A fitted model's guesses for real and hypothetical materials:

When the GaSb/In0.25Al0.625Ga0.125As interface on GaSb(001) is calculated with ML-HSE06 with spin–orbit coupling, the estimated energy gap of GaSb is 0.59 eV.

We ran ML-HSE06 with spin–orbit coupling on Al0.25Ga0.75Sb/In0.9375Ga0.0625As on In0.425Ga0.575As(001) and found that its estimated energy gap of Al0.25Ga0.75Sb is 0.77 eV.

We ran ML-HSE06 with spin–orbit coupling on the Ga0.0625In0.9375P/MgTe0.4375S0.5625 interface on InP(001) and found that its estimated energy gap of In0.9375Ga0.0625P is 1.38 eV.

We ran ML-HSE06 with spin–orbit coupling on Si0.53125Ge0.46875/Si0.3125Ge0.6875 on Si0.875Ge0.125(001) and found that its estimated energy gap of Si0.53125Ge0.46875 is 0.86 eV.

We ran ML-HSE06 with spin–orbit coupling on Ge/ZnS0.3125Se0.6875 on Si0.65625Ge0.34375(001) and found that its estimated energy gap of Ge is 0.66 eV.

We ran ML-HSE06 with spin–orbit coupling on the In0.0625Al0.875Ga0.0625N/Al0.9375In0.0625N interface on AlN(0001) and found that its estimated energy gap of In0.0625Al0.875Ga0.0625N is 4.87 eV.

When Zr/Al0.1875Ga0.8125As0.625P0.375 on Si(110) is calculated with ML-HSE06 with spin–orbit coupling, the estimated energy gap of Zr is 0.65 eV.

We ran ML-HSE06 with spin–orbit coupling on the Ge0.625Si0.375/Al0.25Ga0.75As0.75Sb0.25 interface on Ge(110) and found that its estimated energy gap of Si0.375Ge0.625 is 0.91 eV.